ML estimates for known or invented materials (not calculations).

ML-r2SCAN+U predicts that orthorhombic Sn3Ni4V8Ge7O41 (No. 62) has an average electron effective mass of 14.5 m_0.
ML-r2SCAN+U predicts that monoclinic Ru3Mn2Fr9F22 (No. 12) has an average electron effective mass of 28 m_0.
ML-r²SCAN gives Na2TiF6 (P321) an average electron effective mass of 43 m_0.
ML-r²SCAN predicts that monoclinic TlAuI4O12 (No. 14) has an average electron effective mass of 4.9 m_0.
ML-r2SCAN+rVV10 predicts that trigonal AmCs2F6 (No. 162) has an average electron effective mass of 36 m_0.
ML-r²SCAN predicts that TcP3 (Pnma) has an average electron effective mass of 0.96 m_0.
ML-r2SCAN+U gives orthorhombic Ti2Lu3La3O12 (No. 25) an average electron effective mass of 4.2 m_0.
ML-r2SCAN+U predicts that triclinic V2MnPrGeO7 (No. 2) has an average electron effective mass of 6.6 m_0.
ML-r²SCAN predicts that monoclinic Mn2SrRb2O4 (No. 9) has an average electron effective mass of 0.45 m_0.
ML-r2SCAN+rVV10 predicts that orthorhombic Ge3SiTe4 (No. 31) has an average electron effective mass of 0.229 m_0.
ML-r²SCAN predicts that monoclinic OsSm2NaO6 (No. 11) has an average electron effective mass of 3.3 m_0.
ML-r2SCAN+rVV10 predicts that monoclinic C7H4NaFO3 (No. 14) has an average electron effective mass of 6.0 m_0.
ML-r²SCAN predicts that monoclinic Mg2Ge3O8 (No. 12) has an average electron effective mass of 0.36 m_0.
ML-r²SCAN predicts that rhombohedral ZrY3Li3S8 (No. 166) has an average electron effective mass of 0.61 m_0.
ML-r²SCAN gives Cd2ZnS3 (P3m1) an average electron effective mass of 0.174 m_0.
ML-r²SCAN predicts that orthorhombic Ta2ScPmCs2O9 (No. 18) has an average electron effective mass of 0.79 m_0.